Estimates, from a fitted model

For each compound: ML-estimated shear modulus [GPa]; ML-estimated Young's modulus E [GPa]; ML-estimated volume per atom V₀ [Å^3]; ML-estimated formation enthalpy [eV atom⁻¹]
AgNdS2: 27, 70, 22.3, -1.54
BiClO3S: 18, 44.2, 17.35, -1.27
Ba2FeSbSe6: 14, 37.8, 28.7, -1.11
P63mc SiC0.98N0.02: 180, 416, 10.39, -0.35
Er2SrGa2O7: 76, 196, 12.45, -3.16
TiB1.8912Si0.0788: 240, 545, 8.77, -1.05
Ba2NbN3: 33, 84, 19.92, -1.21
CaGeN2: 64, 164, 13.22, -0.84
Fd-3m Co1.74Rh1.26O4: 57, 153, 10.52, -1.18
selane: 4.4, 11.1, 17.22, -0.06
Fm-3m GaGeCu2: 34, 91, 14.23, -0.05
Si0.49Ge0.51: 60, 142, 21.2, -0.05
Ag3As0.8P0.2O4: 16, 42.4, 14.26, -0.89
P4_12_12 BeAs2: 48, 118, 19.08, -0.25
Sr2FePO6: 65, 168, 11.86, -2.82
calcium diboride: 90, 210, 12.72, -0.39
Pb0.96C0.04: 10, 26.4, 30.3, 0.08
Cs3SrLiAl3F15: 20, 49.0, 15.38, -3.72
Mn0.04Lu0.96: 28, 70, 28.7, -0.09
LaCl1.6I0.4: 13, 33.1, 30.4, -2.30
Sr2Fe5ClO9: 37, 98, 14.15, -2.08
Ti4InC3: 130, 299, 12.60, -0.89
In9Au22: 24, 71, 18.32, -0.17
SiC0.9967Sb0.0203B0.015: 170, 396, 10.61, -0.30
Zn0.9In0.1O2Ag2: 21, 56, 14.23, -0.77
NdPd20Cr2: 52, 147, 15.20, -0.18
Nb2FeW5: 120, 328, 15.76, -0.02
Mg2Si0.7821Ge0.0079Sn0.2Sb0.01: 44, 100, 22.2, -0.24
Zn3Ni0.16P1.84: 39, 103, 17.84, -0.35
Ni2SiH2O5: 52, 132, 9.39, -1.78
BaSm2Y2O7: 68, 169, 15.38, -3.73
Im-3m MoNb0.94Ti0.06V: 59, 161, 15.75, -0.09